Compound  Symmetry  System  Theory  Formation energy [eV]
EuBaN  Cmcm, No. 63  neutral missing N atom, nitrogen-rich environment  ML-r2SCAN meta-GGA  1.86